Ba3LaGaAsN3 [P-1] by ML-HSE06 hybrid DFT (remark: without LO-TO splitting) → highest phonon wavenumber at q = 0 (without LO–TO splitting) 597 cm-1
BiIn3Se4 [Cc], interstitial Bi by ML-HSE06 hybrid DFT (remark: further charges may be stable) → trap level E_t − E_v (+1/0) 0.98 eV
Pb [I41/amd], dilute Ga solute by ML-r2SCAN meta-GGA → solution energy E_sol (elemental solute reference) 0.35 eV
Li2Al2CrSbO8 [Cm] by ML-r²SCAN+U → E_form -2.61 eV atom⁻¹
Pt2Sn3/Ge(110) Schottky contact by ML-r2SCAN meta-GGA → specific interface energy γ_i 0.65 J m⁻²
Ge2BAs [No. 33] by ML-HSE06 with spin-orbit coupling → predicted bandgap energy 0.63 eV
CaSnO3/BaSnO3 on LaScO3(001) by an ML model of a dielectric-dependent hybrid + SOC (remark: this method failed a lab check) → VBM of the first layer relative to the second layer -0.12 eV
SnCd2SiAs4 [No. 82], carbon incorporated on the arsenic sublattice (C_As) by ML-r²SCAN+rVV10 with HSE06 band edges (remark: further charges may be stable) → trap level E_t − E_v (0/-1) 0.01 eV